Estimates, from a fitted model

Columns: ML-estimated mean atomic volume [Å³]; ML-estimated thermal conductivity [W/(cm K)]; ML-estimated linear coefficient of thermal expansion [10⁻⁶/K]; ML-estimated ΔH_f [eV per atom]
ZrRe1.9Pt0.1: 17.15 0.108 6.2 -0.37
C0.96F0.04O2: 13.63 0.055 31.2 -1.4
Sr3Mn0.7Cu0.3RhO6: 13.44 0.0180 11.0 -2.4
Li2NiSi3O8: 10.87 0.0376 10.0 -2.7
V4H6O5N3Br (Pca21): 10.67 0.0300 14.2 -1.4
RhHS2: 14.84 0.074 9.8 -0.40
KAlSe2O8: 13.96 0.0289 20.3 -1.6
Ge0.03Cd0.97 (P6_3/mmc): 21.6 0.60 29.4 0.00
Mn6Sm11As12: 22.7 0.0227 13.2 -1.3
BiTeF5: 16.75 0.0075 22.8 -2.1
TlRbS2O6 (I-42d): 17.01 0.0094 28.3 -1.6
FeTeMoO7: 13.30 0.0249 9.5 -1.6
Co3Al7ClO13: 10.13 0.061 8.8 -2.9
Li0.02K0.98CoF3: 13.42 0.0372 15.7 -2.7
La5.88Y0.12WO12 (R-3): 15.73 0.0212 9.6 -3.5
NBiAs: 19.59 0.0353 12.7 0.21
DyAl2Ag2 (I4/mmm): 19.41 0.421 14.0 -0.37
EuSb0.97V0.03S4: 24.5 0.0140 13.3 -1.0
Ga3Sm: 20.0 0.283 17.2 -0.58
TaH6ON3: 9.23 0.0202 20.0 -0.64
Nb3Mg: 18.58 0.157 9.1 0.03
VH7PdN2O4: 9.25 0.0205 18.4 -0.9
Ce2Pt7 (Cmcm): 18.00 0.104 9.5 -0.9
AgCrCs2F6: 17.37 0.0071 21.9 -2.7
MoLa3O7 (Pna2_1): 14.83 0.0155 9.7 -3.3
Co2.89Al0.11O4: 9.34 0.102 9.1 -1.4
Ba5In2Ga2IrClO13: 15.64 0.0190 11.1 -2.4
Bi0.2Na0.8Ti0.4Zr0.6O3: 12.20 0.0161 11.2 -2.9
In3CoH5N10: 11.15 0.0459 14.2 0.05
Gd2GeTe5: 29.7 0.0082 14.7 -1.1
IrY2NaO6: 12.12 0.0308 10.8 -2.6
Rb3Fe5As6O24 (C2/c): 14.45 0.0316 10.9 -1.7